Task: estimate the ML-r2SCAN with HSE06 band edges result for a bismuth-for-germanium substitution (BiGe) in orthorhombic Ru2Ge3 (in the growth environment that most promotes this defect) (remark: further charges may be stable).
Answer: defect formation energy at mid-gap 1.19 eV

Q: What does ML-r2SCAN with HSE06 band edges give for a zinc-for-copper substitution (Zn_Cu) in VTaCu6Se8 [P-4m2] (in the growth environment that most promotes this defect) (remark: further charges may be stable)?
A: The defect formation energy at mid-gap is 1.00 eV.

Task: estimate the ML-r2SCAN with HSE06 band edges result for a chlorine-for-oxygen substitution (ClO) in CdZn2O3 [Imm2] (in the growth environment that most promotes this defect) (remark: further charges may be stable).
Answer: defect formation energy at mid-gap -0.46 eV

Task: estimate the ML model of the study of a defect (r2SCAN+rVV10, against HSE06's band edges) result for interstitial H in MgCdGe2As4 [I-4] (remark: further charges may be stable).
Answer: energy of formation of the defect with the Fermi energy at the gap centre, in the growth limit that favours it 1.49 eV